Rb$_{2}$MoSe$_{4}$ in Pnma, No. 62 | ML-r2SCAN+rVV10 | bulk over shear modulus 1.89
C$_{16}$H$_{20}$BaN$_{4}$O$_{6}$ in P$\bar{1}$, No. 2 | ML-r2SCAN+rVV10 | cohesive energy 4.89 eV/atom
BeRu2O6 in P42/mnm | ML-DFT (r2SCAN) | magnetisation 0.000 T
YNiAl in Cmcm, No. 63 | ML-DFT (r2SCAN) | interband ε2 (0.75 eV) 41.1
Ti5AuSn3 in P63/mcm | ML-DFT (r2SCAN) | resistivity times mean free path along worst axis 40.1 ×10⁻¹⁶ Ω m²
Bi3AlTe6 in Cmc21 | ML-r2SCAN+rVV10 | predicted least direct gap with spin-orbit coupling 0.29 eV
LuWB$_{4}$ in Cmmm, No. 65 | ML-hybrid DFT (HSE06) | density 10.8 g/cm³
Ca$_{3}$Pt$_{8}$Hg in Pbcm, No. 57 | ML-r2SCAN+rVV10 | elastic constant (C12) 111 GPa
Zn0.125Mg0.875S/GaAs on GaAs(001) | ML-HSE06+SOC | predicted first layer's gap 4.29 eV
C$_{10}$H$_{8}$O$_{5}$ in P$\bar{1}$, No. 2 | ML-r2SCAN+rVV10 | vibrational free energy (50 K) 198.6 meV/atom
Bi$_{2}$SnS$_{4}$ in R$\bar{3}$m, No. 166 | ML-r2SCAN+rVV10 | distance to the next conduction band 0.58 eV
Ba$_{3}$Pb$_{2}$Sb$_{4}$ in C2/m, No. 12 | ML-r2SCAN+rVV10 | sunlight absorbed by an opaque piece 54.7 %